| crystal | space group | system | functional | result |
|---|---|---|---|---|
| Ba₂AcRuO₆ | C2/m | - | ML-r²SCAN | hole effective mass 4 m0 |
| Hf₂TeS₃ | P3̄m1 | - | ML-r²SCAN+rVV10 | hole effective mass 0.5 m0 |
| Y6Al2SiSe14 | P3 | - | ML-r²SCAN | hole effective mass 1.6 m0 |
| Rb₄La₃ScS₈ | Imma | - | ML-r²SCAN+rVV10 | hole effective mass 1.4 m0 |
| Ca₅Se₄S | Immm | - | ML-r²SCAN+rVV10 | hole effective mass 0.7 m0 |
| Cs₂CuPSe₄ | Fddd | - | ML-r²SCAN+rVV10 | hole effective mass 2.3 m0 |
| NiAu₂Se₄ | I4₁/a | - | ML-r²SCAN | hole effective mass 1.4 m0 |
| MgCd₃Sb₈O₁₈ | P2₁/c | - | ML-r²SCAN | hole effective mass 5 m0 |
| Ba₃HfNb₄O₁₅ | P4bm | - | ML-r²SCAN+rVV10 | hole effective mass 2.5 m0 |
| CaMgOS | Pca2₁ | - | ML-r²SCAN | hole effective mass 1.4 m0 |
| ZrTiVO6 | P21/c | - | ML-r²SCAN+U | hole effective mass 9 m0 |
| CsRb₁₄Mn₇Bi₇As | P6₃/mmc | - | ML-r²SCAN+rVV10 | hole effective mass 5 m0 |
| InBiTe3 | Pcc2 | carriers: both | ML-HSE06 with spin-orbit coupling where it matters, averaged at 300 K, over all directions | avg. mh* at the HSE06 level 0.5 m0 |
| C6H5AgN2O2S | P21/c | - | ML-r²SCAN+rVV10 | hole effective mass 5 m0 |
| C₆H₆N₂O₃ | P1̄ | - | ML-r²SCAN+rVV10 | hole effective mass 7 m0 |
| Ba2RaSr2Cl10 | R-3m | - | ML-r²SCAN+rVV10 | hole effective mass 2.6 m0 |